Surrogate-model predictions

When Sc interstitial migration in SiC (silicon carbide) (space group P6$_3$mc) (4H, q = +1) is calculated with surrogate r2SCAN meta-GGA, the migration barrier is 2.48 eV.
When Mn interstitial migration in ZrO$_2$ (zirconium dioxide) (space group P2$_1$/c) (monoclinic, q = 0) is calculated with ML-estimated HSE06 hybrid DFT, the migration barrier is 2.56 eV.